These calculated values have been blurred a little, so none is exact.

What does approximate DFT (r2SCAN) give for the solute-vacancy binding energy (positive if they attract) of migration of the Pd_Ru–Vac_Ru pair in hcp Ru? 0.30 eV.
Approximate DFT (r2SCAN) puts the segregation energy at the deepest site for nitrogen in palladium at 800 K at -0.5 eV.
Approximate DFT (r2SCAN) puts the segregation energy (from the interior of Si) for the Na interstitial at the interface between GaP and the Si(001) substrate (1.69×10¹⁴ per cm²) at -0.03 eV.
For the segregation energy from the bulk of the In-for-Si substitution at plane 4, site 1 (4-fold coordinated by Si) in a-Ti0.50Si0.50-on-Si contact sample 11, approximate r²SCAN (VASP, relaxed, force limit: 0.01, spin orbit: False) yields -0.75 eV.
Modelling hexagonal Si3N4(10-10) on a tetragonal CuInS2(110) substrate with approximate r²SCAN+rVV10 with HSE06 band edges, one finds that the valence offset (film less substrate) is -0.87 eV.
For Al on C's site next to a vacancy of C in C (Fd-3m), we find the approximate hybrid DFT (HSE06) binding energy (positive if they attract) (Al_C(0) + v_C(+1) → Al_C–v_C(+1)) to be about 6.8 eV.
For a LaOI/ZrNCl van der Waals heterostructure, the approximate r²SCAN+rVV10 with HSE06 band edges electron barrier from the lower sheet into the upper is about 1.69 eV.
Applied to interstitial Ge diffusion in α-quartz SiO2 (doubly positive), approximate DFT (r2SCAN) gives the upper bound on the migration barrier (in all three dimensions) as about 1.19 eV.
Our approximate r²SCAN (VASP, relaxed) estimate of the segregation energy from the bulk for Al-doped a-Ti0.50Si0.50/Si contact sample 4 (dopant on Si site 4, layer 2, coordination: 1 Ti + 4 Si) is about -0.8 eV.
This section concerns a PtTeSe/SnS van der Waals heterostructure, whose electron barrier from the lower sheet into the upper in approximate r²SCAN+rVV10 with HSE06 band edges is -0.84 eV.
